1. Zr4RhCu (space group Cmmm): ML-r2SCAN meta-GGA plasma frequency ωp 3.61 eV
2. tetragonal NbFe2Rh3 (space group P4mm): ML-r2SCAN meta-GGA plasma frequency ωp 3.76 eV
3. LaMgPdNi (space group R3m): ML-r2SCAN meta-GGA plasma frequency ωp 4.07 eV
4. cubic TiTaMoFe (space group F-43m): ML-r2SCAN meta-GGA plasma frequency ωp 4.97 eV
5. tetragonal Ti12ZnGa3 (space group P4/mmm): ML-r2SCAN meta-GGA plasma frequency ωp 2.52 eV
6. Ca2TaIn (space group Fm-3m): ML-r2SCAN meta-GGA plasma frequency ωp 3.29 eV
7. CeCdH5 (space group Imm2): ML-r2SCAN meta-GGA plasma frequency ωp 0.75 eV
8. tetragonal CrCo2B2 (space group I4/mmm): ML-r2SCAN meta-GGA plasma frequency ωp 4.12 eV
9. CuAg3Sn4Hg2O8 (space group Cm): ML-r2SCAN+rVV10 plasma frequency ωp 1.82 eV
10. triclinic Cr2Al13 (space group P-1): ML-r2SCAN meta-GGA plasma frequency ωp 3.33 eV
11. DyAgP (space group P-62m): ML-r2SCAN meta-GGA plasma frequency ωp 2.21 eV
12. orthorhombic BaAuZn2Al (space group Imm2): ML-r2SCAN meta-GGA plasma frequency ωp 4.84 eV
13. hexagonal NCuAgAl (space group P-6m2): ML-r2SCAN meta-GGA plasma frequency ωp 4.32 eV
14. Y3AlGa2CuPd2 (space group Pm): ML-r2SCAN meta-GGA plasma frequency ωp 3.54 eV
15. orthorhombic CaZn2Al4 (space group Cmmm): ML-r2SCAN meta-GGA plasma frequency ωp 6.53 eV
16. Ca5Sn3 (space group I4/mcm): ML-r2SCAN meta-GGA plasma frequency ωp 1.17 eV
17. hexagonal Nb4InAl2P (space group P-6m2): ML-r2SCAN meta-GGA plasma frequency ωp 3.16 eV
18. monoclinic MgSrRhFeO6 (space group Pc): ML-r2SCAN+U plasma frequency ωp 0.98 eV
19. Ho2Ir3Pt3 (space group R32): ML-r2SCAN meta-GGA plasma frequency ωp 3.02 eV
20. cubic MnFeSi3 (space group F-43m): ML-r2SCAN meta-GGA plasma frequency ωp 2.42 eV
21. trigonal AsVP2 (space group P-3m1): ML-r2SCAN meta-GGA plasma frequency ωp 2.69 eV
22. tetragonal Ba6Sr4Sc15Au10 (space group P4/mmm): ML-r2SCAN meta-GGA plasma frequency ωp 1.79 eV
23. MgNiAl2 (space group P4/mmm): ML-r2SCAN meta-GGA plasma frequency ωp 6.67 eV
24. monoclinic AuIn8Bi2 (space group C2/m): ML-r2SCAN meta-GGA plasma frequency ωp 5.17 eV